Rough figures, taken from calculations and perturbed at random.

The approximate HSE result for the top of the highest hop in which the guest moves of Va_Al-mediated Be_Al diffusion in zinc-blende AlAs (q=-4) (remark: The guest and the vacancy have formal charges of one sign, so they may repel, and be kept together only by the definition) is about 1.88 eV.
When the 2D heterostructure PbI2/In2Se3-up (remark: this method failed a lab check: barrier for holes) is treated with approximate r2SCAN+rVV10 with HSE06 band edges, the hole barrier from the lower sheet into the upper is about -0.36 eV.
The approximate r²SCAN number for the top of the highest hop in which the guest moves of Si migration by the vacancy mechanism in W (Im-3m, bcc, on W's site, paired with a vacancy of W) is 0.72 eV.
Approximate HSE predicts the binding energy (positive if they attract) (Zn_Ga(-1) + v_Ga(+1) → Zn_Ga–v_Ga(0)) for Zn on Ga's site next to a vacancy of Ga in β-Ga2O3 (C2/m) (remark: Zn_Ga–v_Ga can rearrange into a lower defect; v_Ga(+1) can rearrange into a lower defect; the host may rearrange around v_Ga(+1); v_Ga can rearrange into a lower defect) to be 0.16 eV.
Approximate r2SCAN+rVV10 with HSE06 band edges puts the electron barrier from the lower sheet into the upper for the 2D heterostructure MoS2/ZrNBr at 0.1 eV.
The value we adopt for the approximate HSE binding energy (positive if they attract) (between neutral defects) of In on the Hf site complexed with Sn on the Hf site (In_Hf–Sn_Hf) in baddeleyite-type HfO2 is 0.30 eV.
For Sr on the Hf site complexed with an interstitial H atom (Sr_Hf–H_i) in ferroelectric orthorhombic HfO2, the metastable transition level below conduction band (-1/-2) at the approximate HSE level of theory is about -0.10 eV.
With exchange and correlation described by approximate HSE, the transition level above valence band (0/-1) for Ca on the Zr site complexed with La on the Zr site (Ca_Zr–La_Zr) in monoclinic ZrO2 (remark: the host may rearrange around Ca_Zr–La_Zr(0); the host may rearrange around Ca_Zr–La_Zr(-1)) is about 1.22 eV.
Approximate r2SCAN+rVV10 with HSE06 band edges conduction offset (film less substrate) for Ag2SiS3(001) deposited on CdTe(100): -0.05 eV.
